Surrogate-model predictions

| Formula | Space group | Method | Mean linear thermal expansion at 300 K [ppm/K] |
|---|---|---|---|
| SiPSe | C2 | ML-r²SCAN+rVV10 | 9.8 |